Within ML-r2SCAN, Fe1 Ni4 Sb1 Te2 (space group Pc) is found to have a figure of merit ρλ along the optimal transport axis of 15.2 ×10⁻¹⁶ Ω m². Within ML-r2SCAN, Fe1 Hf1 Si1 (space group Pnma) is found to have a figure of merit ρλ along the optimal transport axis of 53.4 ×10⁻¹⁶ Ω m². Au8 Ca1 Zn4 (space group I4/mmm) was studied in ML-r2SCAN, where its figure of merit ρλ along the optimal transport axis equals 12.3 ×10⁻¹⁶ Ω m². Ca2 Ir1 Mg3 (space group P2/m) was studied in ML-r2SCAN, where its figure of merit ρλ along the optimal transport axis equals 15.7 ×10⁻¹⁶ Ω m². Within ML-r2SCAN, Se1 Zn2 Zr1 (space group Cmcm) is found to have a figure of merit ρλ along the optimal transport axis of 19.4 ×10⁻¹⁶ Ω m². Within ML-r2SCAN, Sc1 Ta1 Zr14 (space group Amm2) is found to have a figure of merit ρλ along the optimal transport axis of 17.5 ×10⁻¹⁶ Ω m². Within ML-r2SCAN, Mn2 Ni1 Sn1 (space group P4bm) is found to have a figure of merit ρλ along the optimal transport axis of 16.0 ×10⁻¹⁶ Ω m². Within ML-r2SCAN+rVV10, Bi1 In2 La2 (space group P-1) is found to have a figure of merit ρλ along the optimal transport axis of 30.4 ×10⁻¹⁶ Ω m². Within ML-r2SCAN, Si14SrPt (space group Cmmm) is found to have a figure of merit ρλ along the optimal transport axis of 32.9 ×10⁻¹⁶ Ω m². Rh2Cu3 (space group P4/m) was studied in ML-r2SCAN, where its figure of merit ρλ along the optimal transport axis equals 9.3 ×10⁻¹⁶ Ω m². AuFeRuP2 (space group I-4m2) was studied in ML-r2SCAN, where its figure of merit ρλ along the optimal transport axis equals 20.9 ×10⁻¹⁶ Ω m². Within ML-r2SCAN, ordered Nb5NiSn0.375Ge2.625 (space group C2/m) is found to have a figure of merit ρλ along the optimal transport axis of 24.3 ×10⁻¹⁶ Ω m².